| Compound | Functional | Interface dipole [eV] |
|---|---|---|
| cubic Si(110)/cubic Na2Te(111) | ML-r²SCAN+rVV10 | 1.9 |
| orthorhombic ScAlN2(010) [wurtzite (10-10)]/trigonal BaZnO2(10-10) | ML-r²SCAN+rVV10 | -0.1 |
| cubic CaF2(111)/cubic ZnTe(100) | ML-r²SCAN+rVV10 | -1.0 |
| Pmmn CuTe(001) on R3m InGaZnO4(11-20) | ML-r²SCAN+rVV10 | -0.6 |
| R-3m LaCuO2(01-12) on P-1 CaGe2O5(10-1) | ML-r²SCAN+rVV10 | -1.2 |
| I41/a NbO2(100) on Fm-3m CaTe(100) | ML-r²SCAN+rVV10 | 0.2 |
| hexagonal LaBr3(10-10)/monoclinic La2SiO5(010) | ML-r²SCAN+rVV10 | 0.9 |
| cubic Fe(100)/hexagonal BeO(11-20) | ML-r²SCAN+rVV10 | 0.2 |
| cubic TbMg(110)/cubic GaSb(110) | ML-r²SCAN+rVV10 | -0.6 |
| tetragonal Ni3P(110)/tetragonal ZnGa2Se4(001) | ML-r²SCAN+rVV10 | -0.1 |
| rhombohedral NaInS2(10-14)/monoclinic BiVO4(010) | ML-r²SCAN+rVV10 | -0.7 |
| cubic PtP2(100)/cubic CaTe(100) | ML-r²SCAN+rVV10 | 1.5 |
| Fm-3m Pd(100) on Ibam SiS2(010) | ML-r²SCAN+rVV10 | 0.3 |
| orthorhombic CaMnO3(010)/cubic InAs(110) | ML-r²SCAN+rVV10 | 1.3 |
| Imm2 Cu2GeTe3(101) on R-3m Bi2Se3(0001) | ML-r²SCAN+rVV10 | -0.3 |
| orthorhombic K2SO4(100)/cubic SrTe(100) | ML-r²SCAN+rVV10 | -1.9 |
| cubic Na(111)/monoclinic In2Ge2O7(010) | ML-r²SCAN+rVV10 | -1.8 |
| rhombohedral KLaS2(10-14)/cubic Sr3BiN(100) | ML-r²SCAN+rVV10 | 0.3 |
| Fm-3m MgSe(100) on Pm-3m LaAlO3(100), fit 2 | ML-r²SCAN+rVV10 | 1.4 |
| tetragonal Sr2Nb5O9(001)/cubic SrTiO3(100) | ML-r²SCAN+rVV10 | -1.7 |
| R3m MoS2(0001) on P63/mmc GaSe(0001) | ML-r²SCAN+rVV10 | 0.1 |
| P21/c SrNb2O6(011) on Pm-3m BaSnO3(100), fit 3 | ML-r²SCAN+rVV10 | 0.1 |
| orthorhombic PdSi(111)/hexagonal WSe2(0001) | ML-r²SCAN+rVV10 | 0.4 |
| Fm-3m LiBr(100) on P63/mmc MgMoN2(10-10) | ML-r²SCAN+rVV10 | -0.2 |